Estimated by a model fitted to DFT

With surrogate r2SCAN+rVV10, we obtain for an orthorhombic InS(010)/orthorhombic P(010) stack a work per unit area to separate the interface into two free surfaces of 0.25 J m⁻².